Properties predicted by machine learning for materials that may not exist (not first-principles results):

ML-hybrid DFT (HSE06) run on RbPbVSe4 in P-1 finished: predicted least direct gap = 2.01 eV
ML-HSEsol run on Hf2NbAsO8F2 in Cc finished: predicted least direct gap = 4.86 eV
ML-hybrid DFT (HSE06) run on Zn5GaCl8 in I-4 finished: predicted least direct gap = 3.87 eV
ML-r2SCAN+rVV10 run on Ag2CoTi2S6 in C2/m finished: predicted least direct gap = 0.58 eV
ML-r2SCAN+rVV10 run on Tl2Sc2HfSe6 in C2/m finished: predicted least direct gap = 1.50 eV
ML-r2SCAN+U+rVV10 run on CsMn2Tl4HgCl12 in Immm finished: predicted least direct gap = 1.81 eV
ML-r2SCAN+U run on Lu3La5O12 in P2_12_12_1 finished: predicted least direct gap = 4.10 eV
ML-DFT (r2SCAN) run on Fr2ZnF4 in I4/mmm finished: predicted least direct gap = 5.41 eV
ML-DFT (r2SCAN) run on potassium yttrium polyphosphate in P-1 finished: predicted least direct gap = 6.42 eV
ML-hybrid DFT (HSE06) run on KNaTiF6 in Pbcm finished: predicted least direct gap = 7.12 eV
ML-hybrid DFT (HSE06) run on Cs2Ra2TeSe7 in P-1 finished: predicted least direct gap = 1.66 eV
ML-hybrid DFT (HSE06) run on radium sulphide in C2/c finished: predicted least direct gap = 3.30 eV
ML-r2SCAN+rVV10 run on Li2Na2TeSe in P4mm finished: predicted least direct gap = 2.83 eV
ML-hybrid DFT (HSE06) run on MgZnSe4 in P21/c finished: predicted least direct gap = 2.11 eV
ML-hybrid DFT (HSE06) run on Cs2SrSb4Si4O20 in Pc finished: predicted least direct gap = 4.62 eV
ML-hybrid DFT (HSE06) run on Zn2Mo3O8 in P-1 finished: predicted least direct gap = 2.12 eV
ML-hybrid DFT (HSE06) run on Na3Eu2I2Br5 in I4/mmm finished: predicted least direct gap = 3.31 eV
ML-hybrid DFT (HSE06) run on Ra6HfO8 in Fm-3m finished: predicted least direct gap = 3.36 eV
ML-r2SCAN+U run on AgSb(HPO4)2 in P21212 finished: predicted least direct gap = 3.41 eV
ML-hybrid DFT (HSE06) run on CaTlGaTeO6 in R-3c finished: predicted least direct gap = 3.81 eV
ML-DFT (r2SCAN) run on Na3Lu2C3O8F5 in P42_12 finished: predicted least direct gap = 6.12 eV
ML-hybrid DFT (HSE06) run on Cs2SbAgAt6 in Cm finished: predicted least direct gap = 1.56 eV
ML-r2SCAN+rVV10 run on RbUCuSi2Se3S3 in Pm finished: predicted least direct gap = 0.62 eV
ML-r2SCAN+rVV10 run on TlH2SCl in Pmma finished: predicted least direct gap = 3.14 eV
ML-hybrid DFT (HSE06) run on Na2Mg2Zr3N6 in R-3m finished: predicted least direct gap = 3.02 eV
ML-hybrid DFT (HSE06) run on BaZnAu3SF13 in C2/c finished: predicted least direct gap = 2.23 eV
ML-r2SCAN+U run on Rb3Na3Ca2Fe2O8 in P-1 finished: predicted least direct gap = 2.98 eV
ML-r2SCAN+rVV10 run on Cs3CuH5 in Ibam finished: predicted least direct gap = 1.36 eV
ML-DFT (r2SCAN) run on KSb(PO4)2 in R-3 finished: predicted least direct gap = 4.22 eV
ML-hybrid DFT (HSE06) run on MnCr2Hf3(PO4)6 in P1 finished: predicted least direct gap = 2.95 eV
ML-DFT (r2SCAN) run on Tl2ReSn3F16 in C2/c finished: predicted least direct gap = 2.28 eV
ML-DFT (r2SCAN) run on Bi2CuSbO4(TeO3)2 in P-1 finished: predicted least direct gap = 1.48 eV